At the ML-HSE06 level, AgVF₆ (#2) shows an optical dielectric constant of 3.04.
According to ML-r²SCAN, AlVO₄ (#9) has an electronic part of the relative permittivity at the r²SCAN level of 2.71.
At the ML-HSE06 level, Cs₂Ca₃I₈ (#12) shows an optical dielectric constant of 2.95.
According to ML-r²SCAN and HSE06, Ag₂CaTi₂F₁₄ (#12) has an optical dielectric constant of 2.57.
At the ML-HSE06 level, Na₂Li₂SiRuF₁₂ (#12) shows an optical dielectric constant of 2.03.
At the ML-r²SCAN and HSE06 level, Ba₃SrTe₄Ru₃O₂₁ (#15) shows an optical dielectric constant of 4.39.
At the ML-r²SCAN level, Mg₁₆Sn₁₅SiO₄₈ (#146) shows an optical dielectric constant of 3.56.
According to ML-r²SCAN and HSE06, Y₂ScInS₆ (#1) has an optical dielectric constant of 6.21.